Estimates for ideal, clean interfaces

Calculations on hexagonal Ta4AlC3(0001) on cubic TiRu(110) with ML-predicted r2SCAN+rVV10 yield a work of separation W_sep of 5.16 J/m2.

Calculations on rutile RuO2(110) on tetragonal Ba2OTe(001) with ML-predicted r2SCAN+rVV10 (remark: this method failed a lab check: work of separation) yield a work of separation W_sep of 0.86 J/m2.

With ML-predicted r2SCAN+rVV10, we obtain for monoclinic V2O5(001) on rhombohedral Bi2Se3(0001) a work of separation W_sep of 0.21 J/m2.

With ML-predicted r2SCAN+rVV10, we obtain for α-Al(100) on monoclinic Nb2O5(100) (remark: this method failed a lab check: work of separation) a work of separation W_sep of 1.15 J/m2.

With ML-predicted r2SCAN+rVV10, we obtain for orthorhombic CuTe(001) on tetragonal Sn(110) a work of separation W_sep of 0.57 J/m2.

With ML-predicted r2SCAN+rVV10, we obtain for hexagonal Mg(10-11) on rhombohedral SbI3(10-11) (remark: this method failed a lab check: work of separation) a work of separation W_sep of 1.01 J/m2.

With ML-predicted r2SCAN+rVV10, we obtain for I-4 ZnAl2Te4(100) on I4/mmm Rb2HgO2(001) a work of separation W_sep of 0.2 J/m2.

With ML-predicted r2SCAN+rVV10, we obtain for marcasite-type CuSe2(010) on body-centered tetragonal In(110) a work of separation W_sep of 0.85 J/m2.